These calculated values have been blurred a little, so none is exact

With approximate HSE06 hybrid DFT, we obtain for Si on Hf's site next to interstitial O in HfO2 (Pca21) a (2+/+) level relative to the valence band maximum of 1.36 eV.